compound & space group & theory & shear modulus [GPa] \\
\hline
tetragonal Cr$_4$PdRh$_7$Au$_4$ & P4/mmm & ML-r2SCAN & 77 \\
trigonal Ca$_2$Cu$_2$Te$_3$ & P$\bar{3}$m1 & ML-r²SCAN+D4 & 24.6 \\